# Learned estimates of DFT results for real and hypothetical materials (not calculations)

At the ML-r2SCAN+rVV10 level, GeAs₂Te₂ (R-3m) (remark: without LO-TO splitting) shows a highest-frequency Γ mode without LO–TO splitting of 221 cm⁻¹.

According to ML-DFT (r2SCAN), Cu₂ZrSeO₂ (C2/m) (remark: without LO-TO splitting) has a highest-frequency Γ mode without LO–TO splitting of 640 cm⁻¹.